According to ML-r2SCAN+rVV10, As28La13Se59 glass (remark: a learned potential made the glass) has a formation energy per atom of -0.5 eV per atom.
At the ML-DFT-r2SCAN level, La2 Pt2 Sn1 [P4/mbm] shows a shear modulus G of 31 GPa.
At the ML model of a dielectric-dependent hybrid+SOC level, a LaAlxSc1−xO3 (x = 0.25)/KTaO3 heterostructure, pseudomorphic on La0.5Bi0.5ScO3(001) (remark: this method failed a lab check) shows a valence band discontinuity ΔEv (positive if higher in the first layer) of 0.0 eV.
According to ML-DFT-r2SCAN, Pt1 Si3 Y1 [I4mm] has an estimated energy band gap of 0.0 eV.
At the ML-DD-RSH-CAM level, Cl on O's site in NaCaSiO3(OH) [P21] (remark: further charges may be stable) shows an E(0/-) - E_VBM of 6.5 eV.
At the ML-HSE06+SOC level, a GaAs1−xPx (x = 0.25)/AlxGa1−xAs (x = 0.1875) heterostructure, pseudomorphic on InP(001) (remark: this method failed a lab check) shows a valence band discontinuity ΔEv (positive if higher in the first layer) of 0.1 eV.
At the ML-r2SCAN with hybrid band edges level, a Ga2AsP channel with a Mg0.7Al0.3O1.15 dielectric (remark: a learned potential made the glass; this method failed a lab check) shows a ΔEc (insulator relative to the semiconductor) of 1.4 eV.
At the ML-DFT-r2SCAN level, La1 Mn5 P3 [Cmcm] shows an ωp of 1.7 eV.
According to ML-DFT-r2SCAN, C1 Ca1 Co3 Ge1 [P6/mmm] has a shear modulus G of 91 GPa.
At the ML-r2SCAN and r2SCAN+rVV10 level, digallium trisulfide [Imm2] shows a static dielectric constant ε0 of 9.
At the ML-r2SCAN+D3 level, amorphous Ge23Si5Se72 (remark: a learned potential made the glass) shows a formation energy per atom of -0.2 eV per atom.
At the ML-DFT-r2SCAN level, the neutral V_{Al} defect in Al2 Ga2 La1 [P4/nmm] (Al-rich) shows a ΔEf of 0.3 eV.